These calculated values have been blurred a little, so none is exact

bixbyite In₂O₃, carbon dopant on an oxygen site neighboring a hafnium dopant on an indium site
functional: approximate HSE06 hybrid DFT
remark: the host may rearrange around C_O–Hf_In(+5); C_O–Hf_In(+5) may not be converged; C_O–Hf_In(+2) has rearranged away from the named sites
transition level below conduction band (+5/+2): 0.4 eV

monoclinic ZrO₂ (P2₁/c, #14), yttrium dopant on a zirconium site neighboring an interstitial hydrogen atom
functional: approximate HSE06 hybrid DFT
transition level below conduction band (0/-2): 1.33 eV

diamond cubic Si (Fd-3m), Au on Si's site
functional: approximate HSE06 hybrid DFT
transition level below conduction band (+1/0): 0.97 eV

4H-SiC (P63mc), Cl on C's site next to interstitial H
functional: approximate HSE06 hybrid DFT
transition level below conduction band (+1/0): 0.75 eV

β-Ga₂O₃ (C2/m, #12), aluminum dopant on a gallium site neighboring a calcium dopant on a gallium site
functional: approximate HSE06 hybrid DFT
transition level below conduction band (+1/0): 3.39 eV

α-Al2O3 (R-3c), C on O's site next to N on O's site
functional: approximate HSE06 hybrid DFT
remark: the host may rearrange around C_O–N_O(+3)
transition level below conduction band (+3/+2): 5.6 eV